Surrogate-model predictions

Mo(110) on CoO-ended PtCoO2(01−11) (delafossite structure); ML-estimated r²SCAN+rVV10 (remark: this method has passed no lab check, and failed one on pairs that react); W_sep 3.66 J/m2
Cmcm ZrTe5(010) on P-3m1 Nd2O3(0001); ML-estimated r²SCAN+rVV10 (remark: this method failed a lab check: work of separation); W_sep 0.33 J/m2
3C-Ag(111)/monoclinic Cu₂SiS₃(010) interface; ML-estimated r²SCAN+rVV10 (remark: this method failed a lab check: work of separation); W_sep 1 J/m2
rhombohedral B₁₃C₂(011̄2)/orthorhombic Ba₃P₄(110) interface; ML-estimated r²SCAN+rVV10 (remark: this method failed a lab check: work of separation); W_sep 1.47 J/m2